Output of a DFT surrogate for materials that may not exist

We ran ML-r2SCAN+rVV10 on Au (111) in contact with TiSi (210) (remark: this method failed a lab check) and found that its interface separation energy is 2.51 J m⁻². When amorphous Al66In19Zr15 oxynitride with 30% N is calculated with ML-r2SCAN+rVV10 (remark: a learned potential made the glass), the volumetric mass density is 4.32 g/cc. When substitutional Li on the Zn site (Li_Zn) in ordered Mg₀.₅Zn₀.₅Se (#115) (in the growth limit that most favours this defect) is calculated with ML-r2SCAN+rVV10 with HSE06 band edges (remark: further charges may be stable), the defect formation energy with EF halfway between the VBM and CBM is 0.12 eV. When the a-HfSiO₄/crystalline W₃MoN₄ interface is calculated with ML-DFT (r2SCAN) (remark: a learned potential made the glass; this method failed a lab check), the WF_eff is 5.17 eV. When MoNOF₇ (#160) is calculated with ML-r2SCAN+rVV10, the mh is 26.8 m₀. We ran ML-HSE06 with spin–orbit coupling on CdS0.6875Te0.3125/Zn0.5625Cd0.25Mg0.1875Te on GaSb(001) (remark: this method failed a lab check) and found that its hole barrier from the first layer into the second layer is -0.48 eV. When the NaNbO₃/AgSbO₃ heterojunction, strained to KNbO₃ (001) is calculated with an ML model of a dielectric-dependent hybrid with spin–orbit coupling (remark: this method failed a lab check), the electron barrier from the first layer into the second layer is -1.66 eV. When an ordered ZnTe₀.₈S₀.₂(120) slab (#82) is calculated with ML-DFT (r2SCAN), the ionization energy is 5.58 eV. When Fm-3m Ir2P(110) on P-3m1 CaMg2Bi2(0001) is calculated with ML-r2SCAN+rVV10 with HSE06 band edges (remark: this method failed a lab check), the n-type SBH is 0.61 eV. We ran ML-DFT (r2SCAN) on KNaSO₄ (#159) and found that its electron band mass is 0.57 m₀. When the neutral O vacancy (Vac_O) in NaV₂O₄ (#15) (O-rich growth conditions) is calculated with ML-DFT (r2SCAN), the defect formation energy is 4.79 eV. We ran ML-hybrid DFT (HSE06) on YSF (yttrium sulfofluoride) (#62) and found that its predicted VBM–CBM gap is 3.92 eV.